## La1 N2 Sc1 [P6₃/mmc]
ML-r²SCAN results
remark: without LO-TO splitting
highest Γ-point phonon frequency: 576 cm-1

## TiAl on GaN(10-10)
ML-r2SCAN with HSE06 band edges results
remark: this method failed a lab check
Schottky barrier height for electrons: 0.63 eV

## Bi1 O8 Tb1 V2 [I4̄m2], Va_{Tb}×, μ_Tb at the Tb-rich limit
ML-r²SCAN results
E_f: 14.90 eV

## Ga2 Ge2 Ta1 [Pmma], Ga–Ge exchange defect, charge: 0
ML-r²SCAN results
ΔE for site exchange of a nearby atom pair: 0.17 eV

## cobalt metal [I4̄3m], isolated Al impurity
ML-r²SCAN results
dissolution energy from the elemental solute: -0.92 eV

## crystalline W₃MoC₄/amorphous SiO₂ gate stack
ML-r²SCAN results
remark: a learned potential made the glass
unrelaxed interfacial separation energy per unit area: 0.60 J/m2

## β-Ga₀.₇₅Al₁.₂₅O₃/β-In₀.₅Al₀.₅GaO₃ heterostructure, pseudomorphic on β-Al₀.₂₅In₀.₂₅Ga₁.₅O₃(010)
an ML model of a dielectric-dependent hybrid+SOC results
remark: this method failed a lab check
conduction band offset ΔE_c (positive if lower in β-Al₁.₂₅Ga₀.₇₅O₃): -1.32 eV

## boron(III) chloride [P6₃/m]
ML-r2SCAN+rVV10 results
remark: without LO-TO splitting
highest Γ-point phonon frequency: 984 cm-1

## Al1 Bi2 K2 Na1 [I4̄2m]
ML-r2SCAN+rVV10 results
average electron effective mass: 0.095 m₀

## Al3 As5 Ba3 [R3̄c], Co_{Al}
ML-HSE06 results
remark: further charges may be stable
E(0/−) - E_VBM: 0.27 eV

## amorphous N88Cu6Si6 oxide
ML-r2SCAN+rVV10 results
remark: a learned potential made the glass
modulus of elasticity: 38.0 GPa

## amorphous Ti-doped SiO₂ (19 cation % Ti)
an ML model of a learned potential results
mass density ρ_m: 2.34 g/cm^3

## Al1 Lu1 Se3 Te1 Zn1 [P2₁]
ML-r2SCAN+rVV10 results
ΔH_f: -1.18 eV/atom

## K2 O12 Pt1 Te3 [R3̄m], (101̄4) surface plane
ML-r2SCAN+U results
ionization potential (IP): 5.77 eV

## amorphous B3Te88Se9
ML-r2SCAN+rVV10 results
remark: a learned potential made the glass
energy of formation ΔE_f: 0.11 eV/atom

## Al4 Cr5 O20 Si4 [Cm]
ML-HSE06 results
predicted energy band gap: 2.72 eV

## Al₀.₆₈₇₅In₀.₃₁₂₅N/Mg₀.₁₈₇₅Cd₀.₁₂₅Zn₀.₆₈₇₅O heterostructure, pseudomorphic on ZnO(0001)
ML-HSE06+SOC results
remark: this method failed a lab check
valence band offset ΔE_v (positive if lower in Mg₀.₁₈₇₅Cd₀.₁₂₅Zn₀.₆₈₇₅O): -0.02 eV

## ScTaO₄(010) covered by La₂SiO₅(100)
ML-r2SCAN+rVV10 results
remark: this method failed a lab check
W_sep: 1.27 J/m2

## Ga1 Mo3 Si5 [I4mm], (001) surface plane
ML-r²SCAN results
surface energy σ: 2.03 J/m2

## Nb5Fe4As4 [I4/m]
ML-PBEsol results
compression modulus: 215 GPa

## Cr1 Ga1 Ru2 [Fm3̄m], (331) surface plane
ML-r²SCAN results
vacuum work function: 4.47 eV

## amorphous As23Ga30Ge20Se27
ML-r²SCAN results
remark: a learned potential made the glass
DC dielectric constant: 16.7

## CoSn₂ on top of 3C-SiC(001)
ML-r2SCAN with HSE06 band edges results
remark: this method failed a lab check
Schottky barrier height for electrons: 0.58 eV

## B1 Be1 Ni3 [Im3̄], (111) surface plane
ML-RPBE results
RPBE adsorption energy of CO: -1.50 eV